Surrogate-model predictions for possibly hypothetical materials:

1. Mg14CoAl (Cmcm): ML-r2SCAN meta-GGA cohesive energy 1.96 eV/atom
2. IrPt6Cu (I4/mmm): ML-r2SCAN meta-GGA cohesive energy 5.70 eV/atom
3. P2PtTe4 (C2/m): ML-r2SCAN meta-GGA cohesive energy 3.09 eV/atom
4. LaPdAl (Cmcm): ML-r2SCAN meta-GGA cohesive energy 4.72 eV/atom
5. La2Pd2GeAs (P-6m2): ML-r2SCAN meta-GGA cohesive energy 4.99 eV/atom
6. Sc4TiSb5 (Pmmn): ML-r²SCAN+rVV10 cohesive energy 4.58 eV/atom
7. Ti2MoIr (Fm-3m): ML-r2SCAN meta-GGA cohesive energy 6.22 eV/atom
8. Zr4Ta3Ti3Ni2Ru6 (P4mm): ML-r2SCAN meta-GGA cohesive energy 6.56 eV/atom
9. CaCdSnBi4 (P3m1): ML-r²SCAN+rVV10 cohesive energy 2.65 eV/atom
10. Ti4FeCoW2N10 (Cm): ML-r2SCAN meta-GGA cohesive energy 6.10 eV/atom
11. HoVAlGeC (Pnma): ML-r2SCAN meta-GGA cohesive energy 5.45 eV/atom
12. Ti2MoMn3 (P4/mmm): ML-r2SCAN meta-GGA cohesive energy 4.19 eV/atom
13. BiCo2Ag (Fm-3m): ML-r2SCAN meta-GGA cohesive energy 3.18 eV/atom
14. KLi3Th8N12 (P2_1): ML-r2SCAN meta-GGA cohesive energy 6.18 eV/atom
15. ZrPtCu (Pnma): ML-r2SCAN meta-GGA cohesive energy 5.87 eV/atom
16. Cu2Fe2O5 (C2/m): ML-r2SCAN meta-GGA cohesive energy 4.68 eV/atom
17. CaLaPd2Ga2 (P-3m1): ML-r2SCAN meta-GGA cohesive energy 4.13 eV/atom
18. BaMg6Au4 (P-6m2): ML-r2SCAN meta-GGA cohesive energy 2.93 eV/atom
19. YCrGe2Te2Pd18 (Amm2): ML-r2SCAN meta-GGA cohesive energy 4.25 eV/atom
20. Ra2Ca2Ta3NbO14 (P21/c): ML-r2SCAN meta-GGA cohesive energy 6.75 eV/atom
21. La2Co8As (Amm2): ML-r2SCAN meta-GGA cohesive energy 4.54 eV/atom
22. V3Mo2Au (P4/mmm): ML-r2SCAN meta-GGA cohesive energy 4.87 eV/atom
23. SmLuNi4H5 (C2/m): ML-r2SCAN meta-GGA cohesive energy 3.98 eV/atom
24. MnFeSn (P-3m1): ML-r2SCAN meta-GGA cohesive energy 3.65 eV/atom